Surrogate-model predictions

We ran estimated r2SCAN+rVV10 on tetragonal CuAu(001)/orthorhombic CsS(011) (remark: this method failed a lab check: work of separation) and found that its ideal work of separation (W_sep) is 1.25 J m⁻².